None of the values below was calculated or measured; each is a machine-learned estimate of what the named method would yield. Some random noise has been added.

The segregation energy per atom (most stable interface position minus a position inside the semiconductor) for the Cr_i defect where a-In0.8Nb0.2O1.7 meets Si(001) (remark: an idealized interface; a learned potential made the glass), according to ML-predicted r²SCAN, is -0.8 eV.
Based on ML-predicted r²SCAN, the segregation energy per atom (most stable interface position minus a position inside the semiconductor) for an extra B atom between lattice sites placed at the V3Ge-on-Si(110) interface (remark: an idealized interface) is estimated at -3.5 eV.
System: Au at an interstitial site located at the Si(110)/YC2 (relaxed from COD 1532420) boundary (remark: an idealized interface); functional: ML-predicted r²SCAN; segregation energy (energy change on moving the dopant from inside the semiconductor to its most stable interface site): -3.23 eV.
For an interface between a-Y2O3 and SiGe(001) containing Cr at an interstitial site (remark: an idealized interface; a learned potential made the glass), the ML-predicted r²SCAN segregation energy (dopant energy at the best interface site minus that inside the semiconductor) is -1.05 eV.
With the ML-predicted r²SCAN functional, the segregation energy (dopant energy at the best interface site minus that inside the semiconductor) for an interface between Hf and Si(110) containing an interstitial vanadium atom (remark: an idealized interface) works out to -2.59 eV.
Next is Al occupying one Si site at the boundary between SiGe(110) and a film of Tm (hcp) (remark: an idealized interface), where ML-predicted r²SCAN puts the minimum segregation energy (interface minus semiconductor interior, at the most favourable site) at -1.0 eV.
ML-predicted r²SCAN | Zn occupying one Si site at the interface of TaPt2 on Si(001) (remark: an idealized interface) | minimum segregation energy (interface minus semiconductor interior, at the most favourable site) | -1.62 eV
The ML-predicted r²SCAN prediction for the dopant segregation energy (best interface site relative to the semiconductor interior, negative if the interface is preferred) of Sn at a site normally held by Si sitting between the TaS2 (relaxed from COD 9007815) film and the Si(001) surface (remark: an idealized interface) is -0.51 eV.
Based on ML-predicted r²SCAN, the segregation energy for Ni3Ge on Si(110) with a single Na interstitial at the interface (remark: an idealized interface) is estimated at -1.6 eV.
If ML-predicted r²SCAN is used for the TiPdGe/SiGe(001) interface with interstitial O (remark: an idealized interface), the resulting interface segregation energy (referenced to the dopant inside the semiconductor, negative if the best interface site attracts it) is -0.58 eV.
Question: For an extra Ti atom between lattice sites at the interface of NbPt2 on SiGe(110) (remark: an idealized interface), what is the segregation energy in ML-predicted r²SCAN? Answer: about -2.6 eV.
The interfacial dopant segregation energy for a single Pd interstitial at the boundary between Si(001) and a film of a-Ho2Si2O7 (remark: an idealized interface; a learned potential made the glass), according to ML-predicted r²SCAN, is about -0.6 eV.
Property: segregation energy (final minus initial energy as the dopant leaves the semiconductor interior for the best interface site); system: P on a host lattice site at the SiGe3(001) face beneath a layer of a-Al0.7Ca0.3O1.35 (remark: an idealized interface; a learned potential made the glass); ML-predicted r²SCAN value: -1.2 eV.
If ML-predicted r²SCAN is used for one Nb atom in an interstitial position at the interface between La and Si(111) (remark: an idealized interface), the resulting segregation energy (minimum dopant energy over interface sites minus its energy within the semiconductor) is -2.73 eV.
Here the segregation energy per atom (most stable interface position minus a position inside the semiconductor) for the Ru interstitial where Ti2N (relaxed from COD 1100031) meets Ge(111) (remark: an idealized interface) is given by ML-predicted r²SCAN as about -2.2 eV.
With the ML-predicted r²SCAN functional, the dopant segregation energy (positive if the dopant prefers the semiconductor interior to every interface site) for O at an interstitial site at the V4As3/Si(111) interface (remark: an idealized interface) works out to -0.1 eV.
